compound  space group  functional  remark  highest optical phonon frequency at Γ [cm-1]
rhombohedral Li9SiO5F3  R-3  ML-DFT-r2SCAN  without LO-TO splitting  858
trigonal Li4Ho3ScTe8  P-3m1  ML-r²SCAN+rVV10  without LO-TO splitting  273
monoclinic HgPuO2(TeO3)2  C2/m  ML-DFT-r2SCAN  without LO-TO splitting  845
trigonal Cs3RbCr2O8  P-3m1  ML-DFT-r2SCAN  without LO-TO splitting  968
cubic V3Co20B6  Fm-3m  ML-DFT-r2SCAN  without LO-TO splitting  592
monoclinic Lu2VO5  P2_1/m  ML-DFT-r2SCAN  without LO-TO splitting  840
BiSmO4  Cmmm  ML-DFT-r2SCAN  without LO-TO splitting  652
AgBi2S3Cl  P21/m  ML-DFT-r2SCAN  without LO-TO splitting  286
CsAsO2  C2/c  ML-DFT-r2SCAN  without LO-TO splitting  763
cubic TiRuIrAl  F-43m  ML-DFT-r2SCAN  without LO-TO splitting  318
monoclinic Bi11MnF36  C2  ML-DFT-r2SCAN  without LO-TO splitting  562
H4Si3O4  R3  ML-DFT-r2SCAN  without LO-TO splitting  2277